Within ML-r2SCAN+rVV10, orthorhombic CaNb₂O₄(100) on cubic PbTe(100), coincidence cell 2 (remark: this method failed a lab check) is found to have a work of separation of 0.83 J/m². Within ML-r2SCAN+rVV10, P63/mmc MoTe2(0001) on I-42d CuGaS2(103), fit 2 (remark: this method failed a lab check) is found to have a work of separation of 0.27 J/m². Within ML-r2SCAN+rVV10, cubic ZnS(110) on cubic GeTe(111) (remark: this method failed a lab check) is found to have a work of separation of 0.32 J/m². Within ML-r2SCAN+rVV10, Pm-3m RuAl(100) on P42/mnm SnO2(100) (remark: this method failed a lab check) is found to have a work of separation of 2.89 J/m². hexagonal Sm(0001) on cubic PbSe(111) was studied in ML-r2SCAN+rVV10 (remark: this method failed a lab check), where its work of separation equals 2.13 J/m². Within ML-r2SCAN+rVV10, hexagonal LaSeF(101̄0) on orthorhombic BaSiN₂(010) (remark: this method failed a lab check) is found to have a work of separation of 0.45 J/m². Within ML-r2SCAN+rVV10, hexagonal Mg(0001) on monoclinic Ni₃Sn₄(201̄), coincidence cell 2 (remark: this method failed a lab check) is found to have a work of separation of 1.75 J/m². Within ML-r2SCAN+rVV10, P4/nmm TmOI(001) on Fm-3m BaS(100) (remark: this method failed a lab check) is found to have a work of separation of 0.27 J/m². orthorhombic Rb₂P₃(111) on monoclinic Ir₄Si₅(001) was studied in ML-r2SCAN+rVV10 (remark: this method failed a lab check), where its work of separation equals 1.01 J/m². cubic LuPd(110) on TiO₂(101) (P4₂/mnm) was studied in ML-r2SCAN+rVV10 (remark: this method failed a lab check), where its work of separation equals 2.32 J/m². Within ML-r2SCAN+rVV10, tetragonal Cr₅B₃(001) on 6H SiC(0001)A, coincidence cell 2 (remark: this method failed a lab check) is found to have a work of separation of 6.11 J/m². Within ML-r2SCAN+rVV10, orthorhombic Li₂PdO₂(001) on TaN(101̄1) (P6̄m2) (remark: this method failed a lab check) is found to have a work of separation of 3.83 J/m². trigonal Pr₂O₃(0001) on tetragonal CuGaS₂(110) was studied in ML-r2SCAN+rVV10 (remark: this method failed a lab check), where its work of separation equals 1.07 J/m². Within ML-r2SCAN+rVV10, TiO₂(112) (I4₁/amd) on tetragonal LaOF(001) (remark: this method failed a lab check) is found to have a work of separation of 1.73 J/m². Within ML-r2SCAN+rVV10, tetragonal Ga₂Te₅(100) on rhombohedral Bi₂Se₃(0001) (remark: this method failed a lab check) is found to have a work of separation of 0.22 J/m². cubic V(110) on tetragonal Zn₃P₂(001) was studied in ML-r2SCAN+rVV10 (remark: this method failed a lab check), where its work of separation equals 3.03 J/m².